Estimates, from a fitted model

For each compound: ML-estimated energy gap [electron volts]; ML-estimated mean atomic volume [Å³]; ML-estimated rigidity [GPa]; ML-estimated formation enthalpy [eV/atom]; ML-estimated linear thermal expansion coefficient [10⁻⁶/K]
Hg<sub>3</sub>PBrO<sub>4</sub>: 3.0 16.96 18.2 -1.30 21
Tl<sub>2</sub>PtI<sub>4</sub>: 1.4 38.3 6.3 -0.48 33
CsKLu<sub>8</sub>O<sub>13</sub>: 5.1 14.98 58 -3.57 10
Co<sub>1.61</sub>Cr<sub>0.39</sub>O<sub>3</sub>: 1.0 10.72 48.1 -1.46 12
Na<sub>3</sub>MoBrO<sub>4</sub>: 4.5 17.52 16.9 -2.09 26
S<sub>2</sub>Nb<sub>0.6</sub>Ta<sub>1.4</sub>O<sub>11</sub>: 3.6 13.83 34.4 -2.15 7.9
CaDy<sub>2</sub>O<sub>4</sub> (space group Pnma, #62): 5.4 14.03 66 -3.71 11
Cs<sub>0.8</sub>Rb<sub>1.2</sub>Zn<sub>2</sub>Se<sub>3</sub>: 3.0 29.9 13.3 -1.16 24
In<sub>0.41</sub>Ge<sub>0.59</sub>Te: 0.63 29.1 17.1 -0.25 17
Cd1 F1 Gd1 O2 (space group I4/mmm): 4.4 14.15 44.9 -2.94 11
ScAgSe<sub>2</sub>: 1.3 22.1 24.1 -1.24 14
In3O11PSi2: 5.0 12.02 57 -2.49 5.6
Sr<sub>3</sub>Zn<sub>2</sub>Te<sub>4</sub>GeS<sub>3</sub>: 1.4 27.7 19.4 -1.25 15
KIr0.61Sb0.39S2O8: 2.7 13.99 19.8 -1.54 21
Li<sub>3</sub>Mg<sub>3</sub>CdSiAs<sub>5</sub>: 1.6 20.8 31.0 -0.62 13
Ag<sub>4.77</sub>Cr<sub>0.23</sub>TeO<sub>6</sub>: 1.6 13.90 21.6 -0.64 15